Properties predicted by machine learning for materials that may not exist (not simulated directly).

At the ML-HSE06 level, Li7O2 (I4/mmm) shows a predicted band gap of 0.00 eV.
At the ML-r²SCAN+rVV10 level, GaAlSb2 (Pmn21) shows a shear modulus μ of 32.9 GPa.